These calculated values have been blurred a little, so none is exact

approximate r2SCAN predicts that F_O + V_O complex carrying total charge +3 in SnO2 in P42/mnm (rutile) (remark: The guest and the vacancy have formal charges of one sign, so they may repel, and be kept together only by the definition) has a migration barrier (in all three dimensions) of 1.62 eV.